Predictions of a model fitted to DFT.

FW4Mo3 (space group Immm) / ML-r2SCAN / energy of the lowest plasmon mode 13.6 eV
Ce2Ru2Ga intermetallic (space group P-1) / ML-r2SCAN / largest local spin moment inside an integration sphere 0.55 Bohr magnetons
interface of Zn0.4375Cd0.5625S0.25Te0.75 with In0.75Al0.25As0.625P0.375, pseudomorphic on In0.5625Ga0.4375As(001) / ML-HSE06+SOC / estimated bandgap of Zn0.4375Cd0.5625S0.25Te0.75 1.25 eV
tantalum ruthenium silicide (TaRuSi) (space group Pmmm) / ML-r2SCAN / √⟨v_F²⟩ 2.90 ×10⁵ m/s
Ba2LaGeO5 (space group Cmc2_1) / ML-r2SCAN+rVV10 / elastic constant C11 153 GPa
Rh5Ga2Sn4 intermetallic (space group C2/m) / ML-r2SCAN / energy of the lowest plasmon mode 15.8 eV
Sc2ZrN2Se (space group Pm-3m) / ML-r2SCAN / imaginary part of the interband dielectric function at 1.5 eV 10.9
Cs2Sr3Si3O10 (space group P-1) / ML-r2SCAN / DOS effective mass m_d* of the conduction band 0.45 m₀